Surrogate-model predictions

Formula & Space group & Case & Functional & Remark & Result \\
\hline
zinc blende GaAs & F$\bar{4}$3m & diffusion of interstitial tantalum, net charge +4 & ML-HSE06 hybrid DFT & - & migration barrier 2.02 eV \\
β-Si$_{3}$N$_{4}$ & - & silver–sodium defect pair (Ag$_\text{Si}$–Na$_\text{Si}$) & ML-HSE06 hybrid DFT & shallow levels aren't counted & (3-/4-) CTL above the VBM 3.05 eV \\
anatase TiO$_{2}$ & I4$_{1}$/amd & diffusion of interstitial nickel, net charge 0 & estimated r2SCAN meta-GGA & - & migration barrier 0.6 eV \\
zinc blende Si$_{0.5}$Ge$_{0.5}$ & - & oxygen–zinc defect pair (O$_\text{Ge}$–Zn$_\text{Si}$), an ordered alloy & ML-predicted HSE06 hybrid DFT & - & E$_{b}$ ((O$_\text{Ge}$-Zn$_\text{Si}$)$^{0}$ formed from O$_\text{Ge}^{+}$ + Zn$_\text{Si}^{-}$, > 0 is attractive) 2.28 eV \\
α-Al$_{2}$O$_{3}$ & - & carbon–tin defect pair (C$_\text{O}$–Sn$_\text{Al}$) & ML-predicted HSE06 hybrid DFT & - & E$_{b}$ ((C$_\text{O}$-Sn$_\text{Al}$)$^{3+}$ formed from C$_\text{O}^{2+}$ + Sn$_\text{Al}^{+}$, > 0 is attractive) 0.12 eV \\
wurtzite ZnO & P6$_{3}$mc & diffusion of interstitial gold, singly negative & ML-r2SCAN meta-GGA & - & migration barrier 0.95 eV \\
zircon-type ZrSiO$_{4}$ & I4$_{1}$/amd & diffusion of interstitial iron, doubly positive & ML-r2SCAN meta-GGA & - & migration barrier 0.45 eV \\
tetragonal ZrO$_{2}$ & P4$_{2}$/nmc & diffusion of interstitial silver, singly positive & ML-estimated r2SCAN meta-GGA & - & migration barrier 1.63 eV \\